Surrogate-model predictions

1. Fm-3m PmPo(100) on Fm-3m Cu(110): ML-predicted r²SCAN+rVV10 work of separation 1.87 J/m²
2. ZrGe(110) (Pnma)/Zn3P2(100) (P4_2/nmc): ML-predicted r²SCAN+rVV10 (remark: this method failed a lab check: work of separation) work of separation 1.72 J/m²
3. Bi(0001) (R-3m)/AgBr(110) (Fm-3m): ML-predicted r²SCAN+rVV10 (remark: this method failed a lab check: work of separation) work of separation 0.5 J/m²
4. P63/mmc Ti(10-11) on I4/mmm Y2BiO2(001): ML-predicted r²SCAN+rVV10 work of separation 3.22 J/m²